ZrCoTiIn (F-43m, #216) by ML-DFT-r2SCAN => estimated energy gap 0.00 eV
C13H21NO2 (P-1) by ML-r2SCAN+rVV10 => estimated energy gap 4.10 eV
AgHg2GaSe2S2 (Cm, #8) by ML-r2SCAN+rVV10 => estimated energy gap 0.00 eV
ZrNb2N2 (R-3m) by ML-DFT-PBEsol => estimated energy gap 0.00 eV